| Formula | Space group | Method | Bulk modulus [GPa] |
|---|---|---|---|
| Au2Mg5 | C2/c, No. 15 | ML-r2SCAN | 61 |
| AlCaGaSi | P3m1, No. 156 | ML-r2SCAN | 60 |
| AgClSe | C2/m, No. 12 | ML-r2SCAN | 25 |
| CoFeGeP2 | I-4m2, No. 119 | ML-r2SCAN | 167 |
| CrBe12 | I4/mmm | ML-r2SCAN | 127 |
| NSnZr6 | R-3, No. 148 | ML-r2SCAN | 117 |
| Al2Si3W | P4/mmm, No. 123 | ML-r2SCAN | 147 |
| HoO6Sr2Ta | Fm-3m, No. 225 | ML-r2SCAN | 156 |
| Ho2Fe2Ga | Immm | ML-r2SCAN | 81 |
| Zn2SnO4 | P4322 | ML-r2SCAN | 165 |
| Sr3Ca6Sc3ZnGa3O19 | P21/c | ML-PBEsol | 122 |
| CoLaMnSi2 | I-4m2, No. 119 | ML-r2SCAN | 99 |
| AgAl4KLi2Se6 | Cm, No. 8 | ML-r²SCAN+rVV10 | 39 |
| ScSb | P-3m1 | ML-r²SCAN+rVV10 | 70 |
| CoHf3 | Cmcm, No. 63 | ML-r2SCAN | 119 |
| GaGeMoO6 | P4_2nm, No. 102 | ML-r2SCAN | 252 |